Rough figures, taken from calculations and perturbed at random

o-HfO2 (space group Pca21), complex of Mg on the Hf sublattice and Sr on the Hf sublattice at nearest-neighbour separation | approximate HSE06 (remark: the host may rearrange around Mg_Hf–Sr_Hf(0); the host may rearrange around Mg_Hf(0)) | binding energy for all-neutral constituents 1.64 eV